{"compound": "tetragonal LiIn3P2S2", "space_group": "No. 115", "method": "ML-r2SCAN+rVV10, quasi-harmonic to first order", "direction-averaged linear expansion coefficient αL(300 K) computed with the r2SCAN functional [×10⁻⁶ K⁻¹]": 5.5}
{"compound": "hexagonal lithium zinc antimonide", "space_group": "No. 186", "method": "ML-r2SCAN, quasi-harmonic to first order", "direction-averaged linear expansion coefficient αL(300 K) computed with the r2SCAN functional [×10⁻⁶ K⁻¹]": 22.1}